{"compound": "Cs₃Cr₁₁S₁₈", "space_group": "C2/m", "system": "300 K", "method": "ML-r²SCAN", "median speed (heat carriers) [km/s]": 2.42}
{"compound": "YBSeS₂", "space_group": "P2₁/m", "system": "300 K", "method": "ML-r2SCAN+rVV10", "median speed (heat carriers) [km/s]": 2.36}
{"compound": "PbTe₅O₁₁", "space_group": "C2/c", "system": "300 K", "method": "ML-r²SCAN", "median speed (heat carriers) [km/s]": 1.60}
{"compound": "HfVO₄", "space_group": "C2/m", "system": "300 K", "method": "ML-r2SCAN+U", "median speed (heat carriers) [km/s]": 2.88}